Estimates, from a fitted model

Columns: ML-estimated thermal conductivity [W/(m K)]; ML-estimated bulk modulus [GPa]; ML-estimated melting point T_m [K]; ML-estimated Debye temperature [K]
Zr$_{0.69}$Ti$_{0.31}$CoSb: 12, 133, 1800, 394
Sb3TeSe2: 0.68, 40.9, 860, 184
Ti1.007Se0.01S1.99 (P-3m1): 5.6, 45.0, 1400, 327
BaAl2SiSe6: 0.73, 35.8, 1300, 229
Hf$_3$Ni$_3$O$_4$: 9, 198, 2100, 382
Sb$_2$O$_{2.85}$N$_{0.15}$: 1.5, 31.3, 890, 250
LiY0.99Er0.01F4: 5.6, 81, 1100, 429
CuI$_2$: 1.5, 17.6, 650, 134
TlInMn2: 11, 58, 1100, 219
TiCr$_2$Se$_4$: 1.4, 67, 1400, 277
CdAl$_4$Sb$_4$Se: 5.6, 56, 1300, 257
CsNdSe$_2$: 1.6, 36.4, 1700, 199
CaAg$_2$SnO$_4$: 3.4, 104, 1500, 286
BaZn3Sn2Se8: 0.70, 34.1, 1200, 205
BaSrAg2P2: 2.1, 55, 1400, 265
FeN$_{0.2}$B$_{0.8}$: 16, 233, 1800, 649